ML estimates for possibly hypothetical materials (not calculations):

We ran ML-r2SCAN+U on K₄LiTi₅F₂₀ in Cmmm, #65 and found that its hole mass is 17.0 m_e.
When Pd₅Sn₂ in P4/mmm, #123 is calculated with ML-DFT (r2SCAN), the shear modulus is 47.4 GPa.
We ran ML-hybrid DFT (HSE06) on Be replacing B in boron oxyfluoride in P4/nmm, #129 (remark: further charges may be stable) and found that its transition level above valence band (0/-1) is 1.55 eV.
When a β-Al₀.₇₅Ga₁.₂₅O₃/β-Al₀.₇₅In₀.₅Ga₀.₇₅O₃ heterostructure, (2̄01) orientation, at the in-plane lattice constant of β-Al₀.₂₅Ga₁.₇₅O₃ is calculated with an ML model of a dielectric-dependent hybrid with spin–orbit coupling (remark: this method failed a lab check), the electron barrier from the first layer into the second is -0.43 eV.
We ran ML-DFT (r2SCAN) on a neutral Se vacancy in BiIn6Se3 in P21/m (Se-rich) and found that its formation energy is 1.82 eV.
We ran ML-r2SCAN with HSE06 band edges on an Er₅Ga₃ contact on AlGaN₂(0001) (remark: this method failed a lab check; 4f levels left out) and found that its electron barrier is 0.95 eV.
We ran ML-DFT (r2SCAN) on AgIn5S8 in F-43m and found that its estimated band gap is 0.35 eV.
We ran ML-HSE06 with spin–orbit coupling on Si0.125Ge0.875/Si0.625Ge0.375 on MgS(110) (remark: this method failed a lab check) and found that its hole barrier from the first layer into the second is 0.36 eV.
When a Ca-on-Ce antisite in K₂CaCeO₄ in P2/m, #10 (under the most favorable growth conditions for the defect) is calculated with ML-r2SCAN with HSE06 band edges (remark: further charges may be stable), the formation energy with Fermi level in mid gap is 0.78 eV.
When Ba₂NiPt in R3m, #160 is calculated with ML-r2SCAN+rVV10, the shear modulus is 8.0 GPa.
We ran an ML model of a dielectric-dependent hybrid with spin–orbit coupling on a SrHf₀.₇₅Ti₀.₂₅O₃/potassium niobate heterostructure, (001) orientation, at the in-plane lattice constant of PrScO₃ (remark: this method failed a lab check) and found that its hole barrier from the first layer into the second is -0.41 eV.
When interstitial Pa in Sc₂Pa₂Al₆CdO₁₈ in Cmc2₁, #36 is calculated with ML-r2SCAN with HSE06 band edges (remark: further charges may be stable), the transition level above valence band (+1/0) is 4.36 eV.
We ran an ML model of a dielectric-dependent hybrid with spin–orbit coupling on a calcium zirconate/potassium niobate heterostructure, (001) orientation, at the in-plane lattice constant of KTaO₃ (remark: this method failed a lab check) and found that its hole barrier from the first layer into the second is -0.48 eV.
We ran ML-HSE06 with spin–orbit coupling on an In₀.₄₃₇₅Ga₀.₅₆₂₅As₀.₄₃₇₅Sb₀.₅₆₂₅/Al₀.₀₆₂₅Ga₀.₉₃₇₅As₀.₄₃₇₅Sb₀.₅₆₂₅ heterostructure, (110) orientation, at the in-plane lattice constant of GaSb (remark: this method failed a lab check) and found that its hole barrier from the first layer into the second is -0.05 eV.
We ran ML-r2SCAN and HSE06 on Mg₃Co₂O₇ in P2/c, #13 and found that its electronic permittivity is 6.13.
When AgTlSb₂Te₅ in Cmc2₁, #36 is calculated with ML-DFT (r2SCAN), the formation energy is -0.11 eV/atom.
When an In₀.₈₁₂₅Ga₀.₁₈₇₅As/In₀.₈₁₂₅Al₀.₁₈₇₅As₀.₇₅P₀.₂₅ heterostructure, (001) orientation, at the in-plane lattice constant of ZnTe is calculated with ML-HSE06 with spin–orbit coupling (remark: this method failed a lab check), the hole barrier from the first layer into the second is 0.15 eV.
We ran ML-DFT (r2SCAN) on LiPt₆Zn₂ in P4₂/mnm, #136 and found that its formation energy is -0.45 eV/atom.
We ran ML-r2SCAN+rVV10 on 2L-HfTiSe₄ (remark: this method failed a lab check) and found that its work of separation is 0.306 J/m².
We ran ML-r2SCAN+rVV10 with HSE06 band edges on a strontium(111)/strontium molybdate (001) stack and found that its electron barrier is 0.42 eV.
When a BaHfW₂O₆(100) slab in Amm2, #38 is calculated with ML-DFT (r2SCAN), the ionization energy is 1.58 eV.
When Nb8Tl7AuBr32O8 in R3m is calculated with ML-hybrid DFT (HSE06), the electronic permittivity is 4.58.
When an In₀.₁₂₅Ga₀.₈₇₅As/In₀.₃₁₂₅Al₀.₆₈₇₅P heterostructure, (001) orientation, at the in-plane lattice constant of AlAs₀.₇₅P₀.₂₅ is calculated with ML-HSE06 with spin–orbit coupling (remark: this method failed a lab check), the electron barrier from the first layer into the second is 0.11 eV.
We ran ML-DFT (r2SCAN) on an isolated Al solute atom in face-centered cubic platinum and found that its heat of solution from its element is -2.96 eV.
When BaIrZn₂Ge in I4mm, #107 is calculated with ML-DFT (r2SCAN), the bulk modulus is 73 GPa.
We ran ML-r2SCAN+rVV10 on amorphous Hf58Si37Fe5 oxide (remark: a learned potential made the glass) and found that its Young's modulus is 105 GPa.
We ran ML-r2SCAN+D3 on amorphous Sb26Ga9Se53Te12 (remark: a learned potential made the glass) and found that its formation energy is -0.21 eV/atom.
When Ti3Zn2Si in I41md is calculated with ML-DFT (r2SCAN), the plasma frequency is 2.94 eV.
When a Tb₂Cu₂Cd(010) slab in Cmmm, #65 is calculated with an ML model of the study of adsorption in HSE06+D4 (starting from r2SCAN's structures), the adsorption energy of N by HSE06+D4 is -1.74 eV.
When monolayer molybdenum ditelluride/zirconium nitride (100) is calculated with ML-r2SCAN+rVV10, the unrelaxed work of separation is 1.23 J/m².
When dicalcium nitride in P3̄m1, #164 is calculated with ML-DFT (r2SCAN) (remark: without LO-TO splitting), the highest zone-center phonon frequency is 416 cm-1.
We ran ML-DFT (r2SCAN) on TiCd₄Ni₂PdO₁₄ in R3̄m, #166 and found that its shear modulus is 67 GPa.